Estimated by a model fitted to DFT

| Crystal | Space group | Case | Functional | Result |
|---|---|---|---|---|
| rock-salt MgO | - | Be_Mg substitution next to a Cr_i interstitial | estimated HSE06 | stabilization energy of the pair in Be_Mg(-1) + Cr_i(0) → Be_Mg–Cr_i(-1) 1.53 eV |
| HfSiO4 | I41/amd | Sr substituting for Si as a nearest neighbour of Y substituting for Si | surrogate HSE06 | complex binding energy, Sr_Si(-2) + Y_Si(-1) → Sr_Si–Y_Si(-3) -0.44 eV |
| α-quartz SiO2 | - | nearest-neighbour pair of C occupying one Si site and Nb at a site normally held by Si | ML-HSE06 | binding energy (positive if they attract) (C_Si(0) + Nb_Si(-1) + e⁻ → C_Si–Nb_Si(-2)) 1.61 eV |
| α-quartz GeO2 | P3121 | nearest-neighbor pair of Hf substituting for Ge and substitutional Cl on the O sublattice | ML-estimated HSE06 | binding energy of the pair in charge state +1 0.15 eV |
| bulk 2H-MoS2 | - | Al_Mo-P_S pair | ML-estimated HSE06 | binding energy (attraction positive) for Al_Mo(-2) + P_S(-1) → Al_Mo–P_S(-3) -0.81 eV |
| InGaZnO4 | P2/m | Fe_Zn-Li_Zn complex, an ordered alloy | estimated HSE06 | binding energy evaluated at mid-gap 0.48 eV |
| wurtzite AlN | P63mc | nearest-neighbour pair of Sn at a site normally held by Al and Zr on the Al sublattice | ML-HSE06 | binding energy (positive if they attract) (Fermi level at the valence band's top) -0.55 eV |
| HfZrO4 | Pc | one Br atom in place of a host O atom as a nearest neighbour of the P_O substitutional defect, an ordered alloy | estimated HSE06 | fixed-charge binding energy (q = +8) -0.4 eV |